Machine-learning estimates, not calculations

SiC in F-43m, +2 state of N_Si with a neighbouring V_Si, 3C; ML-r2SCAN; activation energy for migration: 6.62 eV